The following values are all machine-learning estimates of the named functional's results, rather than calculations or measurements. Some random noise has been added.

Entry for Pt(111) on B-terminated aluminium diboride-type TiB₂(0001) with F at 0.56 monolayer coverage trapped beneath the film (remark: not checked against measurements): surrogate r2SCAN relaxed separation work (lower of the values for leaving the impurity on the film or on the substrate) = 0.06 J m-2.
The relaxed work of separation obtained with surrogate r2SCAN for Be(0001) in contact with Nb-terminated aluminium diboride-type NbB₂(0001) across an interface containing 1/4 ML of N (remark: not checked against measurements) is about 3.42 J m-2.
Surrogate r2SCAN+rVV10 | Ir(001) on rhenium trioxide-type ReO₃(110) with 11.8 atoms/nm² of F where the two meet (remark: this method has passed no lab check, and failed one on pairs that react) | relaxed film-substrate work of separation | about 1.2 J m-2
Entry for TiAl(101) bonded to HfO₂(210) (polar orthorhombic hafnia type) with B at a coverage of 1/4 ML in between (remark: this method failed a lab check: a work of adhesion's change between two substrates): surrogate r2SCAN+rVV10 interfacial work of separation (both surfaces relaxed, impurity retained by the one that binds it more strongly) = 1.84 J m-2.
